YRh₂Ge₂ (P4/nmm), neutral vacant germanium site (VGe), Ge-rich / ML-r²SCAN / energy of formation: 1.8 eV
Tl2Ni3S4 (Fmmm), Tl vacancy, in the growth that favours it most / ML-r2SCAN+rVV10 with HSE06 band edges (remark: further charges may be stable) / formation energy (EF = Eg/2): 0.3 eV
Si₀.₆₈₇₅Ge₀.₁₈₇₅Sn₀.₁₂₅/Ge interface, pseudomorphic on Si₀.₂₅Ge₀.₇₅(001) / ML-HSE06 with spin–orbit coupling (remark: this method failed a lab check) / valence band offset Ev(first layer) − Ev(second layer): -0.4 eV
Ba₃Pd₁₇Ga₁₀ (P3̄m1) / ML-r²SCAN / rigidity modulus: 32 GPa
Ti5Ir (Cmmm), (010) surface / ML-r²SCAN / surface energy: 2.0 J/m²
GaAsSb (Sb fraction 0.6875)/In₀.₆₂₅Ga₀.₃₇₅As₀.₄₃₇₅Sb₀.₅₆₂₅ interface, pseudomorphic on InP(001) / ML-HSE06 with spin–orbit coupling (remark: this method failed a lab check) / conduction band offset Ec(second layer) − Ec(first layer): -0.3 eV
4H-SiC with an a-Y₀.₇Ge₀.₃O₁.₆₅ overlayer / ML-r2SCAN with hybrid band edges (remark: a learned potential made the glass; this method failed a lab check) / conduction band offset Ec(insulator) − Ec(semiconductor): 0.2 eV
CuAl (112̄) (C2/m) on top of ZnS (110) (F4̄3m) / ML-r2SCAN+rVV10 with HSE06 band edges (remark: this method failed a lab check) / Schottky barrier to the conduction band: 1.4 eV
MgZrCu₂ (Fm3̄m), neutral vacant magnesium site (VMg), Mg-rich / ML-r²SCAN / energy of formation: 1.7 eV
1T-TaS₂/1L MoS₂ / ML-r2SCAN+rVV10 / unrelaxed work of separation W_sep: 0.3 J/m²
LiCr2AlSe6 (P-3m1), Cr and Al on each other's sites, charge: 0 / ML-r2SCAN+rVV10 / defect formation energy E_form of a closely spaced antisite pair: 0.0 eV
NdRh2Zn10 (Cmcm) / ML-r²SCAN / rigidity modulus: 47 GPa